LaCd2SnN in P4/mmm, #123 by ML-DFT-r2SCAN → cohesive energy per atom with spin-orbit coupling (SOC) 3.22 eV per atom